# Machine-learning estimates for known or invented materials

cubic CaSc₃C₃ (space group I4₁32, #214) by ML-r2SCAN meta-GGA => density 3.13 g cm⁻³